formula & method & remark & result \\
\hline
interface of CdTe with Zn$_{0.1875}$Cd$_{0.5}$Mg$_{0.3125}$Te on CdTe(001) & ML-HSE06 with spin–orbit coupling & this method failed a lab check & valence band step from Zn$_{0.1875}$Cd$_{0.5}$Mg$_{0.3125}$Te to CdTe 0.15 eV \\
interface of AlP$_{0.375}$As$_{0.625}$ with Ga$_{0.8125}$In$_{0.1875}$P on GaP(001) & ML-HSE06 with spin–orbit coupling & this method failed a lab check & valence band step from In$_{0.1875}$Ga$_{0.8125}$P to AlAs$_{0.625}$P$_{0.375}$ -0.19 eV \\
interface of MgS$_{0.4375}$Se$_{0.5}$Te$_{0.0625}$ with In$_{0.375}$Al$_{0.125}$Ga$_{0.5}$As on InP(001) & ML-HSE06 with spin–orbit coupling & this method failed a lab check & valence band step from In$_{0.375}$Al$_{0.125}$Ga$_{0.5}$As to MgS$_{0.4375}$Se$_{0.5}$Te$_{0.0625}$ -1.58 eV \\
interface of GaSb$_{0.75}$As$_{0.25}$ with Zn$_{0.1875}$Cd$_{0.3125}$Mg$_{0.5}$Se on InP(001) & ML-HSE06 with spin–orbit coupling & this method failed a lab check & valence band step from Zn$_{0.1875}$Cd$_{0.3125}$Mg$_{0.5}$Se to GaAs$_{0.25}$Sb$_{0.75}$ 1.93 eV \\
In0.5Ga0.5P/In0.125Al0.875As0.875P0.125 on GaAs0.8125Sb0.1875(001) & ML-HSE06 with spin–orbit coupling & this method failed a lab check & valence band step from In$_{0.125}$Al$_{0.875}$As$_{0.875}$P$_{0.125}$ to In$_{0.5}$Ga$_{0.5}$P 0.07 eV \\
interface of Cd$_{0.75}$Mg$_{0.25}$O with Ga$_{0.75}$In$_{0.25}$N on ZnO(10$\bar{1}$0) & ML-HSE06 with spin–orbit coupling & this method failed a lab check & valence band step from In$_{0.25}$Ga$_{0.75}$N to Mg$_{0.25}$Cd$_{0.75}$O -0.21 eV \\
interface of Ge$_{0.1875}$Si$_{0.8125}$ with Ge on Si(110) & ML-HSE06 with spin–orbit coupling & this method failed a lab check & valence band step from Ge to Si$_{0.8125}$Ge$_{0.1875}$ -0.89 eV \\
interface of Al$_{0.75}$Ga$_{0.25}$As$_{0.8125}$Sb$_{0.1875}$ with Al$_{0.6875}$Ga$_{0.3125}$As$_{0.3125}$Sb$_{0.6875}$ on GaAs(001) & ML-HSE06 with spin–orbit coupling & this method failed a lab check & valence band step from Al$_{0.6875}$Ga$_{0.3125}$As$_{0.3125}$Sb$_{0.6875}$ to Al$_{0.75}$Ga$_{0.25}$As$_{0.8125}$Sb$_{0.1875}$ -0.66 eV \\